Surrogate-model predictions

Pnma Cr3C2(001) on P-3m1 MgBr2(0001) by surrogate r2SCAN+rVV10 (remark: this method failed a lab check: work of separation) -> work of separation (WoS) 0.38 J/m²
Pm-3m Ni3Si(111) on P63/mcm Zr5Al3C(0001) by surrogate r2SCAN+rVV10 -> work of separation (WoS) 3.89 J/m²
cubic Ti₂C(111)/MgCu2-type YNi₂(111) interface by surrogate r2SCAN+rVV10 -> work of separation (WoS) 3.71 J/m²
cubic GeTe(111)/hexagonal BeO(112̄0) interface by surrogate r2SCAN+rVV10 -> work of separation (WoS) 0.3 J/m²
body-centered cubic Ta(110)/rhombohedral AgScO₂(112̄0) interface by surrogate r2SCAN+rVV10 (remark: this method failed a lab check: work of separation) -> work of separation (WoS) 2.92 J/m²
tetragonal PdHg(101)/cubic PtSn₂(110) interface by surrogate r2SCAN+rVV10 -> work of separation (WoS) 1.65 J/m²
cubic AuZn(100)/orthorhombic PbBr₂(001) interface by surrogate r2SCAN+rVV10 (remark: this method failed a lab check: work of separation) -> work of separation (WoS) 0.58 J/m²
cubic RuAl(100)/cubic LaPd₃(100) interface by surrogate r2SCAN+rVV10 -> work of separation (WoS) 4.7 J/m²
I4/mmm WSi2(001) on Pnma CoB(110) by surrogate r2SCAN+rVV10 -> work of separation (WoS) 4.01 J/m²
Pm-3m TiRu(110) on P63/mmc Ti2GaN(0001) by surrogate r2SCAN+rVV10 -> work of separation (WoS) 4.97 J/m²
bct In(110)/tetragonal Cu₂HgGeS₄(110) interface by surrogate r2SCAN+rVV10 (remark: this method failed a lab check: work of separation) -> work of separation (WoS) 1 J/m²
hexagonal Mg(0001)/hexagonal GaN(0001)A interface by surrogate r2SCAN+rVV10 (remark: this method failed a lab check: work of separation) -> work of separation (WoS) 2.67 J/m²
body-centered cubic Ta(110)/rhombohedral BiAlO₃(112̄0) interface by surrogate r2SCAN+rVV10 (remark: this method failed a lab check: work of separation) -> work of separation (WoS) 3.63 J/m²
Ta(110)/NaF(110) (rock salt type) stack by surrogate r2SCAN+rVV10 (remark: this method failed a lab check: a work of adhesion's change between two substrates) -> interfacial cleavage energy 1.02 J/m²
Cu₃Au(111)/SrMoO₄(001) (scheelite type) stack by surrogate r2SCAN+rVV10 (remark: this method failed a lab check: a work of adhesion's change between two substrates) -> interfacial cleavage energy 0.59 J/m²
C2/m Ni3Sn4(100) on R-3m B6As(01-12) by surrogate r2SCAN+rVV10 (remark: this method failed a lab check: work of separation) -> work of separation (WoS) 2.69 J/m²
α-Co₂Si(001)/rhombohedral LiCoO₂(0001) interface by surrogate r2SCAN+rVV10 (remark: this method failed a lab check: work of separation) -> work of separation (WoS) 0.94 J/m²
P6/mmm NbAu2(10-10) on Pm-3m Fe4N(100) by surrogate r2SCAN+rVV10 -> work of separation (WoS) 5.1 J/m²
trigonal Co₂AlSi₂(0001)/tetragonal MnGa(001) interface by surrogate r2SCAN+rVV10 -> work of separation (WoS) 3.54 J/m²
P63/mmc MnAs(10-10) on R-3 Y6WO12(11-20) by surrogate r2SCAN+rVV10 (remark: this method failed a lab check: work of separation) -> work of separation (WoS) 0.68 J/m²
hexagonal Ti(0001)/cubic LaPd₃(110) interface by surrogate r2SCAN+rVV10 -> work of separation (WoS) 4.1 J/m²
B2 ThTe(110)/MgCu2-type HfMo₂(110) interface by surrogate r2SCAN+rVV10 -> work of separation (WoS) 3 J/m²
Fm-3m Cu(100) on Pm-3m SrMnO3(100) by surrogate r2SCAN+rVV10 (remark: this method failed a lab check: work of separation) -> work of separation (WoS) 2.14 J/m²
cubic YMg(111)/body-centered cubic Ta(110) interface by surrogate r2SCAN+rVV10 -> work of separation (WoS) 2.5 J/m²
cubic ZrMo₂(110)/α-CaF₂(110) interface by surrogate r2SCAN+rVV10 (remark: this method failed a lab check: work of separation) -> work of separation (WoS) 1.16 J/m²
high-temperature BaSiO₃(001)/orthorhombic BaCO₃(100) interface by surrogate r2SCAN+rVV10 -> work of separation (WoS) 0.66 J/m²
I4/mmm NbPd3(001) on P63/mmc Ta2GaC(0001) by surrogate r2SCAN+rVV10 -> work of separation (WoS) 5.49 J/m²
P-62m TaN(10-11) on P6/mmm NbAu2(10-11) by surrogate r2SCAN+rVV10 -> work of separation (WoS) 3.12 J/m²
Be(0001) on MgAl2O4(001) (spinel structure) by surrogate r2SCAN+rVV10 (remark: this method failed a lab check: a work of adhesion's change between two substrates) -> interfacial cleavage energy 0.65 J/m²
P213 PdGa(110) on I-42d ZnSnAs2(110) by surrogate r2SCAN+rVV10 (remark: this method failed a lab check: work of separation) -> work of separation (WoS) 1.66 J/m²
cubic Ca(100)/orthorhombic SrSn(010) interface by surrogate r2SCAN+rVV10 -> work of separation (WoS) 0.72 J/m²
orthorhombic Nb₃B₄(001)/hexagonal YCu₅(101̄0) interface by surrogate r2SCAN+rVV10 -> work of separation (WoS) 3.7 J/m²